Learned estimates of DFT results for materials that may not exist (not first-principles results)

According to ML-r²SCAN, Zr2Al3Mo2Ir3W18 (Pmm2) has a shear elastic modulus of 142 GPa.